Rough figures, taken from calculations and perturbed at random.

With exchange and correlation described by approximate DFT-r2SCAN, the W_sep (unrelaxed) for a-SiO2 with an InMo metal gate (remark: a learned potential made the glass) is 0.24 J m⁻².
For a-ZrO2 with a crystalline Nb3Zr metal gate, with 2 interfacial O atoms per nm² (remark: a learned potential made the glass), approximate DFT-r2SCAN gives the W_sep (unrelaxed) as 3.80 J m⁻².
Our approximate DFT-r2SCAN estimate of the W_sep (unrelaxed) for a-Al2O3 with a HfSn metal gate (remark: a learned potential made the glass) is about 1.05 J m⁻².
The approximate DFT-r2SCAN prediction for the W_sep (unrelaxed) of a-ZrO2 with a crystalline HfWN2 metal gate (remark: a learned potential made the glass) is about 1.47 J m⁻².
We consider a-Al2O3 with a largely disordered CaPt metal gate (remark: a learned potential made the glass), for which the approximate DFT-r2SCAN W_sep (unrelaxed) is 3.19 J m⁻².
What does approximate DFT-r2SCAN give for the W_sep (unrelaxed) of a-SiO2 with a Ni3Hf metal gate (remark: a learned potential made the glass)? about 1.50 J m⁻².
Note that the approximate DFT-r2SCAN W_sep (unrelaxed) for a-ZrO2 with a crystalline Zr3NbC4 metal gate (remark: a learned potential made the glass) is 1.85 J m⁻².
